Machine-learning estimates, not calculations

With ML-hybrid DFT (HSE06), we obtain for a complex of a Na-for-Ge substitution and a P-for-O substitution in alpha-quartz germania (remark: shallow levels aren't counted) a transition level above valence band (+2/0) of 2.65 eV.

With ML-estimated hybrid DFT (HSE06), we obtain for a complex of a vacant C site and an interstitial Li atom in beta-silicon carbide (remark: shallow levels aren't counted) a transition level above valence band (+3/+2) of 0.94 eV.

With ML-estimated hybrid DFT (HSE06), we obtain for a complex of a Nb-for-Sc substitution and an interstitial Cu atom in cubic scandia (remark: shallow levels aren't counted) a transition level above valence band (+2/+1) of 3.82 eV.

With ML-hybrid DFT (HSE06), we obtain for a complex of a C-for-Al substitution and a Sn-for-Al substitution in α-aluminum oxide in R-3c, no. 167 (remark: shallow levels aren't counted) a transition level above valence band (-3/-4) of 6.58 eV.

Calculations on a complex of an Al-for-Si substitution and a Na-for-Si substitution in quartz (silicon dioxide) in P3<sub>2</sub>21, no. 154 with ML-predicted hybrid DFT (HSE06) (remark: shallow levels aren't counted) yield a transition level above valence band (0/-1) of 2.24 eV.

With ML-hybrid DFT (HSE06), we obtain for a complex of an In-for-Ga substitution and an interstitial C atom in monoclinic gallium(III) oxide (remark: shallow levels aren't counted) a transition level above valence band (+2/+1) of 2.34 eV.

With ML-hybrid DFT (HSE06), we obtain for a complex of a Cl-for-F substitution and a Si-for-F substitution in calcium fluoride in Fm-3m, no. 225 (remark: shallow levels aren't counted) a transition level above valence band (+5/+3) of 3.57 eV.

Calculations on a complex of a C-for-Hf substitution and a Nb-for-Hf substitution in ferroelectric orthorhombic hafnia with ML-estimated hybrid DFT (HSE06) (remark: shallow levels aren't counted) yield a transition level above valence band (-1/-2) of 4.3 eV.